Neural-network predictions for known or invented materials (not calculations)

Compound	Functional	Remark	Predicted E_Tauc [eV]
a-Sn₀.₇₇Ge₀.₂₃O₂	ML-r2SCAN with HSE06's shift	a learned potential made the glass; this method failed a lab check	2.40
amorphous zirconium aluminum oxynitride (Al/(Zr+Al) = 0.13, N/(N+O) = 0.19)	ML-r2SCAN with HSE06's shift	a learned potential made the glass; this method failed a lab check	3.73